Estimates for ideal, clean interfaces

cementite-type Cr3C (011) grown on cubic LiBr (100)
functional: ML-estimated r²SCAN+rVV10
remark: this method failed a lab check: work of separation
work of separation: 0.61 J/m²

Fm-3m Rh(110) on Pnma SrRuO3(010)
functional: ML-estimated r²SCAN+rVV10
work of separation: 3.19 J/m²

P4/mcc TaTe4(100) on P4/mmm MnPt(101)
functional: ML-estimated r²SCAN+rVV10
work of separation: 1.28 J/m²

hexagonal YGa2 (11-20) grown on AlB2-type ThNi2 (0001)
functional: ML-estimated r²SCAN+rVV10
work of separation: 3.66 J/m²

rock-salt NdTe (100) grown on monoclinic TaON (11-1)
functional: ML-estimated r²SCAN+rVV10
remark: this method failed a lab check: work of separation
work of separation: 1.24 J/m²

tetragonal BaCu2O2 (001) grown on cubic LiCl (100)
functional: ML-estimated r²SCAN+rVV10
work of separation: 0.6 J/m²

cubic TiC (100) grown on cubic V3Sn (100)
functional: ML-estimated r²SCAN+rVV10
work of separation: 3.09 J/m²

hexagonal HfB2 (0001) grown on orthorhombic RbO (013)
functional: ML-estimated r²SCAN+rVV10
remark: this method failed a lab check: work of separation
work of separation: 0.56 J/m²